{"compound": "amorphous As–Sb–Te (10 at.% As, 27 at.% Sb and 63 at.% Te)", "method": "ML-r²SCAN+D3", "remark": "a learned potential made the glass", "formation energy E_f [eV/atom]": 0.03}
{"compound": "Pb₀.₅Ca₀.₅HfO₃/Na₀.₅K₀.₅TaO₃, coherently strained to (001)-oriented SrTiO₃", "method": "an ML model of a dielectric-dependent hybrid + spin-orbit coupling", "remark": "this method failed a lab check", "valence band offset ΔEv (positive if lower in K₀.₅Na₀.₅TaO₃) [eV]": 1.34}
{"compound": "Ta₅Mo₄Ni", "space_group": "P4/mmm, #123", "method": "ML-r²SCAN", "predicted Eg [eV]": 0.00}
{"compound": "Ag₂PbMnF₈", "space_group": "Pmmm, #47", "method": "ML-HSE", "predicted Eg [eV]": 1.14}